Compound	Functional	Remark	Tensile modulus [GPa]
melt-quenched amorphous Ga–Se (14 at.% Ga and 86 at.% Se)	ML-r²SCAN+rVV10	a learned potential made the glass	16
amorphous Ga16In69Se15	ML-r²SCAN+rVV10	a learned potential made the glass	40
a-Fe–Al–B (57 at.% Fe, 16 at.% Al and 27 at.% B)	ML-r²SCAN	a learned potential made the glass; the modulus is about 15% above a fully relaxed glass's	184
amorphous Hf35Y33Ta32 oxide	ML-r²SCAN+rVV10	a learned potential made the glass	121
melt-quenched amorphous MgZrOx (Mg:Zr = 86:14)	ML-r²SCAN+rVV10	a learned potential made the glass	128
melt-quenched amorphous InSiZrOx (In:Si:Zr = 51:31:18)	ML-r²SCAN+rVV10	a learned potential made the glass	97
melt-quenched amorphous Si-Ta-Zr-O-N (cation ratio Si:Ta:Zr = 47:27:26, N/(N+O) = 0.36)	ML-r²SCAN+rVV10	a learned potential made the glass	124
melt-quenched amorphous AlGeBOx (Al:Ge:B = 49:31:20)	ML-r²SCAN+rVV10	a learned potential made the glass	95
amorphous Zr35Hf27Y24Ti14 oxide	ML-r²SCAN+rVV10	a learned potential made the glass	134
amorphous Ge26Sn4Te47Se23	ML-r²SCAN+rVV10	a learned potential made the glass	20
amorphous Co85Al10Si5	ML-r²SCAN	a learned potential made the glass; the modulus is about 15% above a fully relaxed glass's	158
a-Fe–Si–P (84 at.% Fe, 8 at.% Si and 8 at.% P)	ML-r²SCAN	a learned potential made the glass; the modulus is about 15% above a fully relaxed glass's	149